## RuPrCa₂O₆ (C2/m, #12), 300 K
ML-r2SCAN meta-GGA results
heat-capacity-weighted anharmonic linewidth-to-frequency ratio in percent: 3.48

## Fr₂S₂ (P3̄1c, #163), 300 K
ML-r2SCAN+rVV10 results
heat-capacity-weighted anharmonic linewidth-to-frequency ratio in percent: 6.11

## LaScY₂S₆ (P1̄, #2), 300 K
ML-r2SCAN meta-GGA results
heat-capacity-weighted anharmonic linewidth-to-frequency ratio in percent: 2.20

## Fe₁₁O₁₆ (R3̄m, #166), 300 K
ML-r2SCAN+U results
heat-capacity-weighted anharmonic linewidth-to-frequency ratio in percent: 2.12

## Sn₂BeMgSb₄ (I4̄, #82), 300 K
ML-r2SCAN+rVV10 results
heat-capacity-weighted anharmonic linewidth-to-frequency ratio in percent: 0.57

## VIrZnO₆ (Ama2, #40), 300 K
ML-r2SCAN meta-GGA results
heat-capacity-weighted anharmonic linewidth-to-frequency ratio in percent: 3.28

## Ba2ScMnNbO8 (I4/mmm), at 300 K
ML-r2SCAN+U results
heat-capacity-weighted anharmonic linewidth-to-frequency ratio in percent: 2.36

## Cd4Te3Se (P-43m), at 300 K
ML-r2SCAN+rVV10 results
heat-capacity-weighted anharmonic linewidth-to-frequency ratio in percent: 2.62

## SiNi4Mo3SeO15 (P2/m), at 300 K
ML-r2SCAN meta-GGA results
heat-capacity-weighted anharmonic linewidth-to-frequency ratio in percent: 1.97

## Th₂LiNa₃Se₆ (C2/m, #12), 300 K
ML-r2SCAN meta-GGA results
heat-capacity-weighted anharmonic linewidth-to-frequency ratio in percent: 4.54

## CdCu₂GeTeSe₃ (P4/nmm, #129), 300 K
ML-r2SCAN+rVV10 results
heat-capacity-weighted anharmonic linewidth-to-frequency ratio in percent: 3.11

## TiIn₂CoO₆ (R3, #146), 300 K
ML-r2SCAN+U results
heat-capacity-weighted anharmonic linewidth-to-frequency ratio in percent: 2.34